Surrogate-model predictions

Calculations on the B_In-V_Ga pair in InGaZnO4 (space group P2/m) (an ordered alloy) with ML-predicted HSE06 (remark: shallow levels aren't counted) yield a thermodynamic +1/0 level above the valence band of 0.64 eV. Calculations on the 1NN complex of substitutional Li on the Ga site with P substituting for As in zinc-blende GaAs with ML-estimated HSE06 (remark: shallow levels aren't counted) yield a transition level above valence band (-1/-2) of 0.43 eV. With ML-estimated HSE06, we obtain for a vacancy of Mg next to interstitial Fe in MgO (space group Fm-3m) (remark: shallow levels aren't counted) a 0/-1 level relative to the VBM of 4 eV. With ML-estimated HSE06, we obtain for F on O's site next to Si on O's site in wurtzite ZnO (space group P63mc) (remark: shallow levels aren't counted) a transition level above valence band (+5/+3) of 0.1 eV. With ML-HSE06, we obtain for an O atom at an interstitial site beside Li replacing an Al atom in wurtzite AlN (remark: shallow levels aren't counted) a -2/-4 thermodynamic level (from VBM) of 4.23 eV. Calculations on Ti substituting for Si immediately neighbouring C at an interstitial site in 4H-SiC with ML-predicted HSE06 (remark: shallow levels aren't counted) yield a +1/0 charge-state transition energy above the VBM of 1.36 eV. Calculations on a V_Si vacancy next to an extra, interstitial Be atom in alpha-quartz SiO2 (space group P3221) with surrogate HSE06 (remark: shallow levels aren't counted) yield a ε(-3/-4) referenced to the valence band edge of 7.47 eV. Calculations on Li substituting for Hf next to a Li atom at an interstitial site in monoclinic HfO2 with ML-predicted HSE06 (remark: shallow levels aren't counted) yield a ε(0/-2) − E_V of 1.44 eV. Calculations on a complex of C at an O site and a H interstitial in alpha-quartz GeO2 (space group P3121) with ML-estimated HSE06 (remark: shallow levels aren't counted) yield a +3/+1 level relative to the VBM of 1.42 eV. With surrogate HSE06, we obtain for the Cu_i-O_i complex in hexagonal La2O3 (space group P-3m1) (remark: shallow levels aren't counted) an energy of the +3/+2 transition above the valence band top of 0.5 eV. Calculations on the Ag_Ga-Mg_Ga pair in zinc-blende GaSb with ML-predicted HSE06 (remark: shallow levels aren't counted) yield a E(0/-1) − E_VBM of 0.07 eV. With ML-HSE06, we obtain for a H atom at an interstitial site beside Te at an O site in HfZrO4 (space group Pc) (an ordered alloy) (remark: shallow levels aren't counted) a transition level above valence band (+7/+5) of 0.78 eV. With ML-predicted HSE06, we obtain for Mo on B's site next to interstitial Li in bulk hexagonal BN (remark: shallow levels aren't counted) a transition level above valence band (+2/+1) of 1.9 eV. Calculations on the Mg_Ti-Zn_Ti complex in rutile TiO2 (space group P42/mnm) with ML-HSE06 (remark: shallow levels aren't counted) yield a ε(0/-2) above the valence band maximum of 0.57 eV. With estimated HSE06, we obtain for C on O's site next to interstitial N in monoclinic ZrO2 (space group P21/c) (remark: shallow levels aren't counted) a location of ε(+2/+1) above the valence band edge of 2.96 eV. With ML-HSE06, we obtain for a complex of substitutional W on the Ga site and the V_N defect at nearest-neighbour separation in wurtzite GaN (remark: shallow levels aren't counted) a transition level above valence band (+1/0) of 2.32 eV.